These calculated values have been blurred a little, so none is exact

- monoclinic HfO2 (P21/c), W on Hf's site next to a vacancy of O: approximate HSE06 Eb for W_Hf^0 + V_O^+2 → (W_Hf–V_O)^+2 (positive if bound) 0.04 eV
- corundum (alumina), Mg–Mg defect pair (Mg_Al–Mg_Al): approximate HSE06 Eb for Mg_Al^0 + Mg_Al^0 → (Mg_Al–Mg_Al)^0 (positive if bound) 0.77 eV